Q: What does ML-r2SCAN with HSE06 band edges give for Sb on Te's site in BeTe (F-43m) (remark: further charges may be stable)?
A: The (0/-1) defect level above the top of the valence band is 0.62 eV.

Task: estimate the ML-HSE result for an Al(Ti) center in Na2 O1 S2 Ti1 (P2_1/c) (remark: further charges may be stable).
Answer: (0/-1) defect level above the top of the valence band 1.08 eV